Estimates, from a fitted model

# ML-estimated static dielectric constant; ML-estimated band gap [eV]; ML-estimated volume per atom V₀ [Å³]
HBrO3 = 6.9 5.10 13.0
Br₄Ca₃H₃K = 8.9 5.21 23
S₃ScTm = 20.4 2.17 21
HoO₃Sm = 21.6 5.37 14.3
Ba4NdB3O10 (space group Cm) = 12.3 5.28 15.5
FINi = 6.1 2.71 20
PbTi0.81Hf0.19O3 = 129 3.78 13.1
HNiO₄P = 6.7 4.96 9.8